crystal; method; remark; energy of formation ΔEf [eV atom⁻¹]
amorphous Si-N-O (42 at.% N and 16 at.% O, balance Si, 2.788 g/cc); ML-r2SCAN+rVV10; a learned potential made the glass; -1.5
amorphous Ni-Si-C (33 at.% Si and 12 at.% C, balance Ni, 2.881 g/cc); ML-r2SCAN+rVV10; a learned potential made the glass; 0.0
Zr-P-Ni glass (20 at.% P and 12 at.% Ni, balance Zr); ML-r²SCAN; a learned potential made the glass; -0.6
amorphous Hf-Ti-O (cation ratio Hf:Ti = 84:16); ML-r2SCAN+rVV10; a learned potential made the glass; -3.7
Ni-W-P glass (40 at.% W and 12 at.% P, balance Ni); ML-r²SCAN; a learned potential made the glass; 0.0
Bi3Ni glass; ML-r²SCAN; a learned potential made the glass; 0.1
amorphous Si66Y28B6 oxynitride with 23% N; ML-r2SCAN+rVV10; a learned potential made the glass; -2.7
amorphous Si-Hf-O (cation ratio Si:Hf = 81:19); ML-r2SCAN+rVV10; a learned potential made the glass; -3.1
amorphous aluminum zinc lanthanum oxide (Zn/(Al+Zn+La) = 0.37, La/(Al+Zn+La) = 0.21); ML-r2SCAN+rVV10; a learned potential made the glass; -2.8
amorphous boron titanium strontium aluminum oxide (Ti/(B+Ti+Sr+Al) = 0.26, Sr/(B+Ti+Sr+Al) = 0.22, Al/(B+Ti+Sr+Al) = 0.18); ML-r2SCAN+rVV10; a learned potential made the glass; -3.1
amorphous C:H (31 at.% H, 1.872 g/cc); ML-r2SCAN+rVV10; a learned potential made the glass; 0.2
amorphous IGZO (In:Zn:Ga = 68:26:6); ML-r2SCAN+rVV10; a learned potential made the glass; -1.7
amorphous zinc silicon oxide (Si/(Zn+Si) = 0.32); ML-r2SCAN+rVV10; a learned potential made the glass; -2.1
amorphous BaSiAlON (19.3 at.% Ba, 18.9 at.% Si, 3.8 at.% Al, 48.8 at.% O and 9.3 at.% N); ML-r2SCAN+rVV10; a learned potential made the glass; -2.9
amorphous aluminum strontium oxide (Sr/(Al+Sr) = 0.29); ML-r2SCAN+rVV10; a learned potential made the glass; -3.3
amorphous Ti69Ca14La12W5; ML-r²SCAN; a learned potential made the glass; 0.3
amorphous Te-As-Se (25 at.% As and 10 at.% Se, balance Te); ML-r2SCAN+rVV10; a learned potential made the glass; 0.1
amorphous Te-Ag-Al-Se (11 at.% Ag, 9 at.% Al and 2 at.% Se, balance Te); ML-r2SCAN+rVV10; a learned potential made the glass; 0.0
amorphous Si28Ag13Ga46Ge13; ML-r2SCAN+rVV10; a learned potential made the glass; 0.2
amorphous indium silicon gallium oxide (Si/(In+Si+Ga) = 0.35, Ga/(In+Si+Ga) = 0.19); ML-r2SCAN+rVV10; a learned potential made the glass; -2.3
amorphous silicon zinc oxide (Zn/(Si+Zn) = 0.41); ML-r2SCAN+rVV10; a learned potential made the glass; -2.5
amorphous Co91Zn9 oxide; ML-r2SCAN+rVV10; a learned potential made the glass; -1.5
amorphous Mg43Te23Zn23Sn11 oxide; ML-r2SCAN+rVV10; a learned potential made the glass; -2.1
amorphous tantalum niobium germanium oxide (Nb/(Ta+Nb+Ge) = 0.33, Ge/(Ta+Nb+Ge) = 0.16); ML-r2SCAN+rVV10; a learned potential made the glass; -2.8